Task: estimate the ML-r2SCAN+rVV10 with HSE06 band edges result for Fm-3m CoSi2(111) on Fm-3m MgO(100) (remark: this method failed a lab check).
Answer: Ec − EF at the interface 3.30 eV